Formula, Space group, System, Theory, Result
SrSi2, Cmcm, (021) surface, ML-r2SCAN, γ_surf 0.65 J m-2
CsNa2O3H3, "P21/c, No. 14", -, ML-r2SCAN, estimated bandgap 4.44 eV
Mn4B, "Pm-3m, No. 221", (221) facet, ML-PBEsol, γ_surf 3.24 J m-2
β-Ga2O3(001) covered by ScRh3, -, -, ML-r2SCAN, interfacial energy γ -0.35 J m-2